Machine-learning estimates, not calculations

A complex of a single C vacancy and the F_i defect at nearest-neighbour separation in 4H-SiC was studied in ML-HSE06, where its binding energy (Fermi level at the valence band's top) equals 1.88 eV.
One Co atom in an interstitial position paired with the Li interstitial at nearest-neighbour distance in wurtzite AlN was studied in ML-HSE06, where its E_B (neutral) equals 1.51 eV.